1. Cs2RbBi2Cl9 in P321: ML-r²SCAN+rVV10 effective mass (holes) 1.1 m0
2. MgWO4(010) with a Ta(110) overlayer: ML-r²SCAN+rVV10 (remark: this method failed a lab check) work of separation W_sep 1.6 J/m2